Approximate values from a learned model for materials that may not exist (not simulated directly).

Formula & Theory & Remark & Schottky barrier to the conduction band [eV] \\
\hline
film of VRh$_3$(100) on TlBr(110), coincidence cell 3 & ML-r²SCAN+rVV10 with HSE06 band edges & this method failed a lab check & -0.01 \\